Machine-learned estimates follow: all values approximate what the named method would give, and none is a calculation or measurement. Some random noise has been added.

The value we adopt for the ML-predicted r2SCAN+rVV10 relaxed adhesion energy (work per area to split the interface, minimized over which surface keeps the impurity) of the interface between NiAl(110) and rock salt-type VC(001) containing Cl at an areal density of 5.2 nm^-2 (remark: this method has passed no lab check, and failed one on pairs that react) is about 0.59 J/m².
Note that the ML-predicted r2SCAN work of separation (relaxed, with the impurity staying on whichever surface gives the lower energy) for the Ir(111)/anti-CdI2-type Ta2C(0001) junction incorporating 10.3 atoms of H per square nanometre (remark: not checked against measurements) is 3.4 J/m2.
For ZrSiO4 (I41/amd) with one Zn atom in an interstitial position sitting right next to one Cd atom in place of a host Zr atom, the binding energy (energy released when two neutral defects form a neutral pair) expected from ML-predicted HSE06 is 6.50 eV.
The predicted interfacial segregation energy for one P atom in place of a host Ge atom where Tl (hcp) meets Ge(111) (remark: an idealized interface), using ML-predicted r2SCAN, is about -1.0 eV.
ML-predicted HSE06 | interstitial O next to a single Ru interstitial in BeO | neutral-pair binding energy | 3.34 eV
